Machine-learning estimates, not calculations

[ML-r2SCAN+rVV10] rhodium monotelluride (10-10) grown on niobium pentoxide (100) (remark: this method failed a lab check: work of separation): work of separation = 0.33 J m⁻²
[ML-r2SCAN+rVV10] dysprosium dihydride (111) grown on thallium(I) oxide (0001) (remark: this method failed a lab check: work of separation): work of separation = 0.84 J m⁻²
[ML-r2SCAN+rVV10] NdPt2(100) grown on pentatitanium trisilicide (0001): work of separation = 3.94 J m⁻²
[ML-r2SCAN+rVV10] hafnium dihydride (112) grown on zinc fluoride (100) (remark: this method failed a lab check: work of separation): work of separation = 1.86 J m⁻²